Estimated by a model fitted to DFT

P6/mmm YCu5(10-10) on Pm-3m CoAl(100) by estimated r2SCAN+rVV10 -> work of interfacial separation 4.13 J m-2
orthorhombic IrSi(011)/cubic Laves phase ZrW2(100) by estimated r2SCAN+rVV10 -> work of interfacial separation 4.88 J m-2
2H-AgAlO2(10-10)/orthorhombic OsP2(101) by estimated r2SCAN+rVV10 -> work of interfacial separation 1.16 J m-2
AgMg(110)/TiO2(001) (anatase type) by estimated r2SCAN+rVV10 (remark: this method failed a lab check: a work of adhesion's change between two substrates) -> work of separation (WoS) 1.34 J m-2